A fitted model's guesses for real and hypothetical materials (not calculations)

[ML-r²SCAN+rVV10] RuBiTe [P21/c]: directionally averaged lattice thermal conductivity κl at room temperature for a monoisotopic composition (Peierls–Boltzmann equation, r2SCAN) = 13.6 W/m·K
[ML-r2SCAN meta-GGA] Li2CdSnSe2S2 [C2]: directionally averaged lattice thermal conductivity κl at room temperature for a monoisotopic composition (Peierls–Boltzmann equation, r2SCAN) = 4.5 W/m·K
[ML-r2SCAN meta-GGA] KInSiTe4 [I222]: directionally averaged lattice thermal conductivity κl at room temperature for a monoisotopic composition (Peierls–Boltzmann equation, r2SCAN) = 0.75 W/m·K
[ML-r2SCAN meta-GGA] Sr3P2N4 [C2/c], at T = 300 K: κL (isotopically pure) = 3.07 W/m·K
[ML-r2SCAN meta-GGA] LuTaO4 [P2/c], at T = 300 K: κL (isotopically pure) = 5.5 W/m·K
[ML-r2SCAN meta-GGA] AgGa5S8 [P-42m], at T = 300 K: κL (isotopically pure) = 3.9 W/m·K
[ML-r²SCAN+rVV10] BeBr2 [Pna21], at T = 300 K: κL (isotopically pure) = 1.40 W/m·K
[ML-r2SCAN meta-GGA] Hg2SbBP4 [I-4]: directionally averaged lattice thermal conductivity κl at room temperature for a monoisotopic composition (Peierls–Boltzmann equation, r2SCAN) = 2.30 W/m·K
[ML-r2SCAN meta-GGA] AgAlSnS4 [Imma], at T = 300 K: κL (isotopically pure) = 2.81 W/m·K
[ML-r²SCAN+U] BaZrBiO6 [P312], at T = 300 K: κL (isotopically pure) = 2.28 W/m·K
[ML-r2SCAN meta-GGA] BaY2Si2S8 [Cc], at T = 300 K: κL (isotopically pure) = 0.59 W/m·K
[ML-r2SCAN meta-GGA] Mg2AlAsN4 [Pmn21]: directionally averaged lattice thermal conductivity κl at room temperature for a monoisotopic composition (Peierls–Boltzmann equation, r2SCAN) = 67 W/m·K
[ML-r2SCAN meta-GGA] Ti3Bi2B2O12 [P-43m], at 300 K: κL (isotopically pure) = 2.61 W/m·K
[ML-r2SCAN meta-GGA] CuCa2(BO3)2 [P212121], at 300 K: κL (isotopically pure) = 2.25 W/m·K
[ML-r2SCAN meta-GGA] ZnBe2Se3 [Cc], at T = 300 K: κL (isotopically pure) = 21.5 W/m·K
[ML-r²SCAN+rVV10] Sc2SnO5 [Cc], at T = 300 K: κL (isotopically pure) = 11.7 W/m·K
[ML-r²SCAN+U] YbAl2As2O7 [R32], at T = 300 K: κL (isotopically pure) = 3.3 W/m·K
[ML-r2SCAN meta-GGA] Ruddlesden-Popper Ca4Ti3O10: directionally averaged lattice thermal conductivity κl at room temperature for a monoisotopic composition (Peierls–Boltzmann equation, r2SCAN) = 2.56 W/m·K
[ML-r2SCAN meta-GGA] SrF2 [P3121], at 300 K: κL (isotopically pure) = 2.32 W/m·K
[ML-r²SCAN+rVV10] Ca2ZnCdTe4 [Pmn21], at T = 300 K: κL (isotopically pure) = 1.26 W/m·K
[ML-r²SCAN+rVV10] ZnCd4Se5 [I-4], at T = 300 K: κL (isotopically pure) = 4.8 W/m·K
[ML-r2SCAN meta-GGA] SrPb2Cl6 [Pnma], at T = 300 K: κL (isotopically pure) = 0.64 W/m·K
[ML-r²SCAN+rVV10] AgFe2GaS4 [I-42m], at T = 300 K: κL (isotopically pure) = 3.18 W/m·K
[ML-r²SCAN+rVV10] MgHg3S4 [I-42m], at 300 K: κL (isotopically pure) = 0.51 W/m·K
[ML-r²SCAN+U] Ni(MnO)2(CrO4)2 [P21/c], at T = 300 K: κL (isotopically pure) = 9.0 W/m·K
[ML-r2SCAN meta-GGA] LaHfSbO6 [R-3m], temperature: 300: directionally averaged lattice thermal conductivity κl at room temperature for a monoisotopic composition (Peierls–Boltzmann equation, r2SCAN) = 6.2 W/m·K
[ML-r²SCAN+rVV10] MgSi2B12 [Aem2], temperature: 300: directionally averaged lattice thermal conductivity κl at room temperature for a monoisotopic composition (Peierls–Boltzmann equation, r2SCAN) = 29.9 W/m·K
[ML-r2SCAN meta-GGA] La2YScS6 [P21/c]: directionally averaged lattice thermal conductivity κl at room temperature for a monoisotopic composition (Peierls–Boltzmann equation, r2SCAN) = 1.67 W/m·K
[ML-r²SCAN+rVV10] NaBiTe2 [R-3m]: directionally averaged lattice thermal conductivity κl at room temperature for a monoisotopic composition (Peierls–Boltzmann equation, r2SCAN) = 1.35 W/m·K
[ML-r²SCAN+rVV10] SiSeO [I-4m2], at T = 300 K: κL (isotopically pure) = 7.0 W/m·K
[ML-r2SCAN meta-GGA] Ge2Te3 [R3], temperature: 300: directionally averaged lattice thermal conductivity κl at room temperature for a monoisotopic composition (Peierls–Boltzmann equation, r2SCAN) = 0.39 W/m·K
[ML-r²SCAN+rVV10] Mg2BVN4 [C2/m], temperature: 300: directionally averaged lattice thermal conductivity κl at room temperature for a monoisotopic composition (Peierls–Boltzmann equation, r2SCAN) = 20.3 W/m·K